Values estimated by a neural network for materials that may not exist

We ran ML-r2SCAN+rVV10 on CuZn(110) on NiSi2(110) (fluorite structure) (remark: this method failed a lab check) and found that its work of separation is 2.49 J/m2.